amorphous As17Se80S3 by ML-r2SCAN+rVV10 (remark: a learned potential made the glass) -> mean coordination number (MCN) 2
Ti2Pd3Cu3 (space group P63/mmc) by ML-r2SCAN -> formation enthalpy with spin-orbit coupling -0.4 eV atom⁻¹